Estimates for ideal, clean interfaces

[estimated r2SCAN+rVV10] Nb2O5(110) covered by Ce(111) (remark: this method failed a lab check: a work of adhesion's change between two substrates): work of separation W_sep = 2.7 J m-2
[estimated r2SCAN+rVV10] MoN(10−11) covered by Ba(110) (remark: this method has passed no lab check, and failed one on pairs that react): work of separation W_sep = 2 J m-2
[estimated r2SCAN+rVV10] tetragonal Nb3Si(110) on body-centered cubic Li(100): work of separation W_sep = 1.9 J m-2
[estimated r2SCAN+rVV10] body-centered cubic Nb(110) on cubic InP(111)B (remark: this method failed a lab check: work of separation): work of separation W_sep = 3.4 J m-2